Formula; Space group; System; Functional; Remark; Result
CaMg2 on AlAs(110); -; -; ML-r2SCAN with HSE06 band edges; this method failed a lab check; electron injection barrier 0.58 eV
(0001)-oriented CdSrFr2At6 surface; P-3m1, no. 164; from the bulk band edges; ML-HSE06; -; valence band maximum below the vacuum level 5.64 eV
GaInSeS; R3m, no. 160; -; ML-r2SCAN+rVV10; -; hole effective mass m_h* 0.38 m_e
(11-21)-oriented SnAgSc surface; P-62m, no. 189; -; ML-RPBE; -; adsorption energy of atomic chlorine at the GGA-RPBE level -2.22 eV
Rb2MnBi2Te8Pb4; Cc, no. 9; -; ML-r2SCAN+rVV10; -; predicted band gap E_g 1.11 eV
hexagonal ScB2(10-11) on top of cubic C(100); -; -; ML-r2SCAN+rVV10; this method failed a lab check; work of separation 4.17 J/m2
AlAs(110) with a Pt2Ga3 overlayer; -; -; ML-r2SCAN; -; interface energy per unit area 0.81 J/m2
(1 0 1)-oriented GaCdH2O3 surface; Cc, no. 9; -; ML-r2SCAN+rVV10; -; valence band maximum below the vacuum level 6.33 eV
RbCd2GaTe4; I-42m; neutral Te vacancy, Te-rich; ML-r2SCAN+rVV10; -; formation energy E_f 2.36 eV
GaNi2Ti2Sb; I-42d, no. 122; substitutional Sn on the Sb site, under the most favorable growth conditions for the defect; ML-r2SCAN with HSE06 band edges; further charges may be stable; defect formation energy E^f for a mid-gap Fermi level 0.37 eV
Sn3AgRh4Ba2; P-4m2, no. 115; -; ML-r2SCAN; -; predicted band gap E_g 0.00 eV
body-centered cubic Mo(100) on top of face-centered cubic Pd(110); -; -; ML-r2SCAN+rVV10; this method failed a lab check; work of separation 5.05 J/m2
(1 1 0)-oriented AlFeAc2O6 surface; P4/mbm, no. 127; -; ML-r2SCAN+U; -; surface energy σ 1.53 J/m2
face-centered cubic Au(100)/α-Li2O(111); -; -; ML-r2SCAN+rVV10 with HSE06 band edges; this method failed a lab check; electron injection barrier 5.04 eV
(1 0 1)-oriented Sn2ZnInSr surface; P4/nmm, no. 129; -; ML-r2SCAN; -; workfunction 3.24 eV
W3Y gate on a-ZrO2; -; -; ML-r2SCAN; "a learned potential made the glass; this method failed a lab check"; effective work function of the metal on the dielectric 3.59 eV
a-Si3Ta4/InAs interface; -; -; ML-r2SCAN with hybrid band edges; "a learned potential made the glass; this method failed a lab check"; conduction-band offset (Si3Ta4 minus InAs) 2.17 eV
monoclinic Y2MoO6(100)/orthorhombic BeSiN2(010), coincidence cell 2; -; -; ML-r2SCAN+rVV10 with HSE06 band edges; -; valence-band offset (Y2MoO6 minus BeSiN2) -0.45 eV
glassy In0.82Zn0.14Ge0.04O1.45; -; -; ML-r2SCAN; a learned potential made the glass; total dielectric constant (electronic + ionic) 15.6
(0 0 1)-oriented SnAl2CaN4 surface; C2/m, no. 12; -; an ML model of the study of adsorption in HSE06+D4 (starting from r2SCAN+rVV10's structures); -; ΔE_ads of O (HSE06-D4) 1.11 eV
Cmcm NiB(110) on I41/amd LuPO4(110); -; -; ML-r2SCAN+rVV10 with HSE06 band edges; this method failed a lab check; electron injection barrier 3.39 eV
Mo2Sn9Ca18As18Se9; Cmmm, no. 65; -; ML-r2SCAN+rVV10; -; predicted band gap E_g 0.00 eV
Ti2NiSrO6; I4mm, no. 107; -; ML-DD-r2SCANH with spin-orbit coupling; -; predicted band gap E_g 3.67 eV
sodalite-type Li4Be3P3O12Br; -; -; ML-r2SCAN; -; electronic contribution to the dielectric constant 2.48
C; P63/mmc; dilute Au solute; ML-r2SCAN+rVV10; -; solution enthalpy referenced to the pure solute element 7.25 eV
monolayer PtTe2 on Zn(0001); -; -; ML-r2SCAN+rVV10; -; rigid work of separation 0.58 J/m2
MgLu2O4; Fd-3m, no. 227; -; ML-r2SCAN; -; lattice contribution to the thermal conductivity at 300 K (directional average, single isotope per element, r2SCAN + BTE) 17.3 W/(m·K)
VPaO5; Pbcm, no. 57; -; ML-r2SCAN+U; -; hole effective mass m_h* 1.97 m_e
Sr2Hf3Se8; P-1; -; ML-r2SCAN+rVV10; -; G 20.8 GPa
non-crystalline Fe0.82B0.14Ta0.04; -; -; ML-r2SCAN; "a learned potential made the glass; the modulus is about 15% above a fully relaxed glass's"; elastic modulus (E) 162 GPa
Mn3Li2O7; P4_3, no. 78; -; ML-r2SCAN+U; -; predicted band gap E_g 2.12 eV
TaAg2SbO6; P2_1, no. 4; -; ML-r2SCAN+rVV10; -; bulk elastic modulus 163 GPa